A fitted model's guesses for known or invented materials

ML-r2SCAN meta-GGA run on Li4BaTe3 (No. 123) finished: ε∞ (r2SCAN) = 5.3